Machine-learning estimates, not calculations

film of hexagonal TaB2(10-11) on orthorhombic YAlO3(001); ML-predicted r2SCAN+rVV10 (remark: this method failed a lab check: work of separation); work of separation 1.58 J/m²
Cmcm TaB(010) on Fm-3m HgF2(111); ML-predicted r2SCAN+rVV10 (remark: this method failed a lab check: work of separation); work of separation 4.13 J/m²
film of scheelite-type CaWO4(001) on monoclinic SrBi2O4(100); ML-predicted r2SCAN+rVV10; work of separation 0.3 J/m²
film of body-centered cubic W(100) on γ-Ca2GeO4(100); ML-predicted r2SCAN+rVV10 (remark: this method failed a lab check: work of separation); work of separation 1.22 J/m²
film of monoclinic Cu2SiSe3(010) on rhombohedral LaAlO3(11-20); ML-predicted r2SCAN+rVV10; work of separation 0.91 J/m²
film of tetragonal Nb4N5(100) on orthorhombic PtSi(011); ML-predicted r2SCAN+rVV10; work of separation 1.94 J/m²
film of tetragonal Bi2OS2(001) on tetragonal BaWO4(001); ML-predicted r2SCAN+rVV10; work of separation 0.6 J/m²
Pm-3m YbIn(100) on Pnma Sr2Sn(100); ML-predicted r2SCAN+rVV10 (remark: this method failed a lab check: work of separation); work of separation 1.65 J/m²
P-6m2 ZrTe(11-20) on I4/mcm W2B(001); ML-predicted r2SCAN+rVV10; work of separation 2.74 J/m²
film of rutile-type RuO2(101) on tetragonal MoSi2(001); ML-predicted r2SCAN+rVV10; work of separation 3.15 J/m²
film of cubic ZrO2(111) on orthorhombic perovskite BaPbO3(110); ML-predicted r2SCAN+rVV10; work of separation 0.86 J/m²
Fm-3m Al(111) on C2/c LaNbO4(010); ML-predicted r2SCAN+rVV10 (remark: this method failed a lab check: work of separation); work of separation 0.81 J/m²